Approximate values from a learned model for real and hypothetical materials (not simulated directly):

[ML-r2SCAN] a-La2O3-SiO2-TiO2 (molar ratio 33.3:56:10.7) (remark: a learned potential made the glass): predicted bandgap energy with band tails included = 3.86 eV
[ML-r²SCAN+D3] a-Se62Ga20Sb18 (remark: a learned potential made the glass): predicted bandgap without tail states = 1.62 eV
[ML-r2SCAN] amorphous Si71Al22Ta7 oxide (remark: a learned potential made the glass): predicted bandgap energy with band tails included = 4.20 eV
[ML-r2SCAN] amorphous Si62Al29Sr9 oxynitride with 30% N (remark: a learned potential made the glass): predicted bandgap energy with band tails included = 3.60 eV